Machine-learning estimates, not calculations

AlP(100)/Sb2S3(100)
functional: ML-predicted r2SCAN+rVV10
work of separation: 0.59 J/m²

IrO2(100)/Ta3AlC2(0001)
functional: ML-predicted r2SCAN+rVV10
work of separation: 5.48 J/m²